ML-r2SCAN with HSE06's shift gives amorphous Si76Al19B5 oxynitride with 42% N (remark: a learned potential made the glass; this method failed a lab check) an estimated Tauc bandgap E$_{g}$ of 5.32 eV. ML-r2SCAN with HSE06's shift gives amorphous SiO$_{x}$N$_{y}$ (N/(N+O) = 0.08) (remark: a learned potential made the glass; this method failed a lab check) an estimated Tauc bandgap E$_{g}$ of 6.85 eV. ML-r2SCAN with HSE06's shift gives amorphous Se$_{41}$Te$_{59}$ (remark: a learned potential made the glass; this method failed a lab check) an estimated Tauc bandgap E$_{g}$ of 0.64 eV. ML-r2SCAN with HSE06's shift predicts that amorphous S$_{29}$Si$_{24}$Te$_{47}$ (remark: a learned potential made the glass; this method failed a lab check) has an estimated Tauc bandgap E$_{g}$ of 1.01 eV.